formula & symmetry & system & theory & result \\
\hline
Ga$_2$Cd intermetallic & P6$_3$/mmc, #194 & (10$\bar{1}$1) surface & ML-r²SCAN & energy of sulfur adsorption with the regularized-restored SCAN (r²SCAN) functional -0.84 eV \\
Rh$_2$PtGa$_3$ intermetallic & P$\bar{3}$m1, #164 & (0001) surface & ML-BEEF-vdW, on RPBE's structures & adsorption energy ΔE_O calculated with the BEEF-vdW functional 0.90 eV \\
As$_2$Pd$_2$Pr & P4/nmm, no. 129 & (112) surface plane & ML-RPBE & hydrogen adsorption energy calculated with the RPBE functional 0.02 eV \\
Ag$_3$Sn$_4$ intermetallic & R$\bar{3}$m, #166 & (0001) surface & an ML model of the study of adsorption in HSE06+D4 (starting from r²SCAN's structures) & ΔE_H* (HSE06+D4) 0.31 eV \\
CaPd3As & P4/nmm & (001) surface & ML-RPBE & HCOO adsorption energy (RPBE) -2.08 eV \\
InPo(11$\bar{2}$0) surface & R3m, #160 & - & ML-RPBE & carbon adsorption energy calculated with the RPBE functional 4.80 eV \\
Zr$_3$Ni$_6$Si$_5$ (zirconium nickel silicide) & Pmmn, #59 & (001) surface & an ML model of the study of adsorption in HSE06+D4 (starting from r²SCAN's structures) & ΔE_O* (HSE06+D4) -1.97 eV \\
FeGa intermetallic & P1, #1 & ($\bar{1}$11) surface & ML-r²SCAN & energy of oxygen adsorption with the regularized-restored SCAN (r²SCAN) functional -0.59 eV \\
TlSi$_5$Ag$_{12}$(100) surface & P4/n, #85 & - & an ML model of the study of adsorption in HSE06+D4 (starting from r²SCAN's structures) & E$_{ads}$ of CO (HSE06+D4) -0.50 eV \\
CaZrIr$_2$Al intermetallic & I$\bar{4}$m2, #119 & (101) surface & ML-RPBE & hydrogen adsorption energy calculated with the RPBE functional -0.58 eV \\
Ge3(PO4)F3 & P1 & (001) surface & an ML model of the study of adsorption in HSE06+D4 (starting from r²SCAN+rVV10's structures) & E$_{ads}$ of CO (HSE06+D4) -0.23 eV \\
ordered Ba$_{0.5}$Ca$_{0.5}$O$_2$(101) surface & P4/mmm, #123 & - & ML-RPBE & oxygen adsorption energy calculated with the RPBE functional 2.05 eV \\
Ra$_2$Fe$_2$O$_5$ (radium iron oxide) & Fmmm, #69 & (111) surface & an ML model of the study of adsorption in HSE06+D4 (starting from r²SCAN+rVV10's structures) & ΔE_O* (HSE06+D4) 1.62 eV \\
Y6Co12Si19Au2 & I-42m & (112) surface & ML-RPBE & nitrogen adsorption energy calculated with the RPBE functional -0.54 eV \\
DyMn3 & P63/mmc & (11-24) surface & ML-RPBE & hydrogen adsorption energy calculated with the RPBE functional -0.69 eV \\
Nb$_2$SbO$_6$(110) surface & C2/c, #15 & - & an ML model of the study of adsorption in HSE06+D4 (starting from r²SCAN's structures) & ΔE_H* (HSE06+D4) -0.17 eV \\
ScRhSi (scandium rhodium silicide) & P$\bar{6}$2m, #189 & (20$\bar{2}$1) surface & an ML model of the study of adsorption in HSE06 (starting from r²SCAN's structures) & COOH adsorption energy (HSE06) -2.15 eV \\
Y7CdGa16 & P6/mmm & (11-22) surface & an ML model of the study of adsorption in HSE06 (starting from r²SCAN's structures) & HSE06 adsorption energy of O -1.59 eV \\
Li$_3$YBi$_2$S$_6$ (lithium yttrium bismuth sulfide) & C2/m, #12 & (110) surface & an ML model of the study of adsorption in HSE06 (starting from r²SCAN+rVV10's structures) & CO adsorption energy (HSE06) -0.26 eV \\
Sc$_5$Cu$_4$Ge$_{10}$ (scandium copper germanide) & P4/mbm, #127 & (110) surface & ML-BEEF-vdW, on RPBE's structures & BEEF-vdW-computed energy of adsorption for CO -1.12 eV \\
Th$_5$Si$_4$ (thorium silicide) & P2$_1$/c, #14 & (100) surface & ML-RPBE & oxygen adsorption energy calculated with the RPBE functional -2.66 eV \\
magnesium orthosilicate(010) surface & Fddd, #70 & - & ML-RPBE & chlorine adsorption energy calculated with the RPBE functional 0.47 eV \\
Nd$_3$Cu$_4$Ge$_4$ (neodymium copper germanide) & Immm, #71 & (010) surface & ML-r²SCAN & DFT-r2SCAN OH adsorption energy -1.86 eV \\
Co$_2$IrSb$_6$ (cobalt iridium antimonide) & P$\bar{3}$1m, #162 & (11$\bar{2}$0) surface & ML-r²SCAN & energy of hydrogen adsorption with the regularized-restored SCAN (r²SCAN) functional -0.35 eV \\
LaNi$_8$P$_2$ (lanthanum nickel phosphide) & C2/m, #12 & (310) surface & ML-r²SCAN & DFT-r2SCAN NH$_3$ adsorption energy -1.09 eV \\
Co$_4$Re$_7$Os$_2$Pt intermetallic & P$\bar{1}$, #2 & (11$\bar{1}$) surface & an ML model of the study of adsorption in HSE06+D4 (starting from r²SCAN's structures) & E$_{ads}$ of CO (HSE06+D4) -2.61 eV \\
V$_2$Ru$_3$Si (vanadium ruthenium silicide) & P$\bar{3}$m1, #164 & (0001) surface & ML-RPBE & oxygen adsorption energy calculated with the RPBE functional -0.62 eV \\
La$_3$As$_2$S(011) surface & Immm, #71 & - & an ML model of the study of adsorption in HSE06+D4 (starting from r²SCAN's structures) & ΔE_O* (HSE06+D4) -1.20 eV \\
Mg$_3$Ge (magnesium germanide) & Pm$\bar{3}$m, #221 & (111) surface & ML-RPBE & nitrogen adsorption energy calculated with the RPBE functional -0.34 eV \\
NiSiC$_4$N$_4$(210) surface & P$\bar{4}$3m, #215 & - & an ML model of the study of adsorption in HSE06+D4 (starting from r²SCAN's structures) & ΔE_H* (HSE06+D4) -0.17 eV \\
LaAl$_4$Si$_3$ (lanthanum aluminum silicide) & P2$_1$/c, #14 & (102) surface & ML-RPBE & nitrogen adsorption energy calculated with the RPBE functional -0.91 eV \\
AcScO3 & Pm-3m & (211) surface & ML-r²SCAN & energy of hydrogen adsorption with the regularized-restored SCAN (r²SCAN) functional 0.47 eV \\